Estimates, from a fitted model

Columns: ML-estimated bulk modulus B [gigapascals]; ML-estimated heat of formation [eV/atom]; ML-estimated linear thermal expansivity [10⁻⁶/K]; ML-estimated average atomic volume [Å³]
BaN [C2/m] is 31.5 -0.64 18 25
Cs4SnCl6 is 12.4 -1.95 36 37
Na2IrO4 [P-62m] is 54 -1.28 19 12.3
Nb2Ge2C [P63/mmc] is 159 -0.44 8 14.9
Cs0.15K0.85H is 13.5 -0.29 32 25
SiF is 22.3 -1.78 20 16.7
OsFe3 is 222 0.07 9 12.3
BaCd2(PO4)2 is 67 -2.51 11 13.5